Machine-learning estimates, not calculations

ferroelectric orthorhombic hafnium oxide, Na–C defect pair (Naᵢ–C_O) / ML-HSE06 (remark: shallow levels aren't counted) / (+7/+5) charge transition level above the VBM 2.14 eV
InGaZnO₄ (IGZO) in P2/m, W–Mg defect pair (W_Zn–Mg_Zn), ordered alloy phase / estimated HSE06 (remark: shallow levels aren't counted) / (+3/+2) charge transition level above the VBM 2.08 eV